Au(001) on B-ended Mo2B(001) (CuAl2 structure) | ML-r²SCAN+rVV10 (remark: this method failed a lab check) | work of separation: 2.88 J/m²
CoAl(110)/BaWO₄(101) interface | ML-r²SCAN+rVV10 (remark: this method failed a lab check) | work of separation: 0.52 J/m²
Nb(110)/LaGaO₃(010) interface | ML-r²SCAN+rVV10 (remark: this method failed a lab check) | work of separation: 3.21 J/m²
Ag(111)/NiSi₂(111) interface | ML-r²SCAN+rVV10 (remark: this method failed a lab check) | work of separation: 2.01 J/m²